These calculated values have been blurred a little, so none is exact

Compound, Space group, Case, Functional, Remark, Result
4H-carborundum, -, complex formed by interstitial C and N in an interstitial position, approximate hybrid DFT (HSE06), N_i can rearrange into a lower defect, "pair binding energy (C_i (q = +1) + N_i (q = 0) → (C_i–N_i) (q = +1), isolated defects minus complex) 4.51 eV"
sapphire (aluminum(III) oxide), -, complex formed by F replacing O and Ti replacing Al, approximate hybrid DFT (HSE06), -, "pair binding energy (Fermi level at the valence band maximum, isolated defects minus complex) -0.47 eV"
monoclinic HfO2, P21/c, Ca on Hf's site next to Ta on Hf's site, approximate hybrid DFT (HSE06), -, "pair binding energy (Ca_Hf (q = -2) + Ta_Hf (q = 0) → (Ca_Hf–Ta_Hf) (q = -2), isolated defects minus complex) -0.35 eV"
monoclinic zirconium(IV) oxide, -, complex formed by Hf replacing Zr and La replacing Zr, approximate hybrid DFT (HSE06), -, "pair binding energy (Hf_Zr (q = 0) + La_Zr (q = 0) → (Hf_Zr–La_Zr) (q = 0), isolated defects minus complex) -0.11 eV"
wurtzite gallium mononitride, -, complex formed by P replacing N and Sc replacing Ga, approximate hybrid DFT (HSE06), P_N–Sc_Ga(+6) can rearrange into a lower defect; P_N–Sc_Ga(+6) may not be converged, "pair binding energy (Fermi level at the valence band maximum, isolated defects minus complex) 0.08 eV"
bixbyite diindium trioxide, "Ia-3, no. 206", complex formed by Ga replacing In and a missing O atom, approximate hybrid DFT (HSE06), -, "pair binding energy (Ga_In (q = 0) + v_O (q = +2) → (Ga_In–v_O) (q = +2), isolated defects minus complex) 0.47 eV"
diamond-cubic germanium, "Fd-3m, no. 227", complex formed by a N substitutional and O in an interstitial position, approximate hybrid DFT (HSE06), -, "pair binding energy (Fermi level in the middle of the gap, isolated defects minus complex) 0.89 eV"
c-boron nitride, -, complex formed by C replacing N and Mg replacing B, approximate hybrid DFT (HSE06), -, "pair binding energy (Fermi level in the middle of the gap, isolated defects minus complex) -1.01 eV"
cubic diamond (carbon), -, complex formed by a N substitutional and an O substitutional, approximate hybrid DFT (HSE06), -, "pair binding energy (neutral pair from neutral constituents, isolated defects minus complex) 4.26 eV"
indium gallium zinc oxide, "P2/m, no. 10", "complex formed by Sn replacing Ga and a missing O atom, ordered alloy", approximate hybrid DFT (HSE06), -, "pair binding energy (Sn_Ga (q = +1) + v_O (q = 0) → (Sn_Ga–v_O) (q = +1), isolated defects minus complex) 1.3 eV"
quartz (silicon(IV) oxide), "P3_221, no. 154", complex formed by Ge replacing Si and K in an interstitial position, approximate hybrid DFT (HSE06), the host may rearrange around Ge_Si–K_i(-1); the host may rearrange around K_i(-1), "pair binding energy (Ge_Si (q = 0) + K_i (q = -1) → (Ge_Si–K_i) (q = -1), isolated defects minus complex) 2.81 eV"
beta-trisilicon tetranitride, -, complex formed by C replacing N and C replacing N, approximate hybrid DFT (HSE06), -, "pair binding energy (Fermi level at the valence band maximum, isolated defects minus complex) -0.56 eV"
rhombohedral LaAlO3, R-3c, Sr on La's site next to interstitial H, approximate hybrid DFT (HSE06), -, "pair binding energy (neutral pair from neutral constituents, isolated defects minus complex) 5.46 eV"